Surrogate-model predictions

ML-estimated r2SCAN+rVV10 predicts that Fm-3m TbTe(100) on Im-3m Ra(110) has an ideal work of separation of 0.82 J/m^2.

ML-estimated r2SCAN+rVV10 predicts that P4/mmm MnPd(110) on Fm-3m ThN(100) has an ideal work of separation of 2.2 J/m^2.

ML-estimated r2SCAN+rVV10 predicts that Cu2CdGeTe4(001) with a ZrTe(10-10) overlayer (remark: this method failed a lab check: work of separation) has an ideal work of separation of 0.36 J/m^2.

ML-estimated r2SCAN+rVV10 predicts that P4/mbm Hf3Ge2(100) on Pbam Bi2Al4O9(010) (remark: this method failed a lab check: work of separation) has an ideal work of separation of 2.16 J/m^2.

ML-estimated r2SCAN+rVV10 gives Ba3P14(010) with a triclinic HfZrO4(101) [baddeleyite (-101)] overlayer an ideal work of separation of 0.77 J/m^2.

ML-estimated r2SCAN+rVV10 gives ScPt(110) with a MgAu(111) overlayer an ideal work of separation of 2.04 J/m^2.

ML-estimated r2SCAN+rVV10 predicts that Al(001) on HfC(001) (remark: this method has passed no lab check, and failed one on pairs that react) has an ideal work of separation of 2.17 J/m^2.

ML-estimated r2SCAN+rVV10 gives GaSb(111)A with a PdCoO2(01-15) overlayer (remark: this method failed a lab check: work of separation) an ideal work of separation of 2.14 J/m^2.

ML-estimated r2SCAN+rVV10 predicts that ZrIr3(100) with an YB2(11-20) overlayer has an ideal work of separation of 5.1 J/m^2.

ML-estimated r2SCAN+rVV10 gives Ag(001) on Ta-terminated TaB2(0001) (remark: this method has passed no lab check, and failed one on pairs that react) an ideal work of separation of 3.21 J/m^2.

ML-estimated r2SCAN+rVV10 gives Ni3S2(10-11) with a CuAu3(111) overlayer an ideal work of separation of 1.41 J/m^2.

ML-estimated r2SCAN+rVV10 gives NaCl(100) with a SiC(110) [F-43m] overlayer an ideal work of separation of 0.48 J/m^2.

ML-estimated r2SCAN+rVV10 gives ZrPtGe(001) with a BaNb4O6(001) overlayer an ideal work of separation of 1.49 J/m^2.

ML-estimated r2SCAN+rVV10 gives K2HgO2(110) with a Cu(110) overlayer (remark: this method failed a lab check: work of separation) an ideal work of separation of 1.35 J/m^2.

ML-estimated r2SCAN+rVV10 gives Pr2O2S(01-11) with a Cr3C2(001) overlayer (remark: this method failed a lab check: work of separation) an ideal work of separation of 1.67 J/m^2.

ML-estimated r2SCAN+rVV10 predicts that Li3N(11-20) with a NbIr(101) overlayer (remark: this method failed a lab check: work of separation) has an ideal work of separation of 2.69 J/m^2.